Estimates from a network trained on simulations (not simulated directly):

ML-r2SCAN+rVV10 gives monoclinic O8H16Au2N8Zn in C2/m (remark: without LO-TO splitting) a highest optical phonon frequency at Γ of 3719 cm^-1. ML-DFT (r2SCAN) predicts that a (10-10) slab of trigonal Sr2H3I in P-3m1 (from the bulk band edges) has an ionization energy of 4.52 eV. ML-DFT (r2SCAN) gives beta-Ca3Al2N4 (remark: without LO-TO splitting) a highest optical phonon frequency at Γ of 756 cm^-1. ML-r2SCAN with hybrid band edges predicts that the a-HfS1.71N0.19/GaN interface (remark: a learned potential made the glass; this method failed a lab check) has a conduction-band offset (Hf1S1.71N0.19 minus GaN) of 0.93 eV. ML-DFT (r2SCAN) gives BaZnAu2Al2 in R-3m a plasma frequency of 5.07 eV. ML-r2SCAN+D3 predicts that amorphous Ge46Sb2S24Se28 (remark: a learned potential made the glass) has an E_form of -0.15 eV/atom. ML-DFT (r2SCAN) gives ScTaB4 in Pbam an electron-phonon resistivity at 300 K of 19.6 μΩ·cm. an ML model of a learned potential gives a-Ge0.33As0.51S0.16 a volumetric mass density of 4.45 g/cm^3.